Values estimated by a neural network for materials that may not exist.

K4TlCl5 (space group I4/m) by ML-r2SCAN+rVV10 shifted to the HSE06 gap -> Vd 29
LaCoIrO₆ (space group P3̄1c) by ML-r2SCAN -> hole DOS mass mdh 10 m_0
AgAlSi2O6 (space group C2/c) by ML-r2SCAN -> αe 2.7
SnB4S7 (space group Pmn21) by ML-r2SCAN+rVV10 -> electron effective mass me* along the c direction 0.7 m_0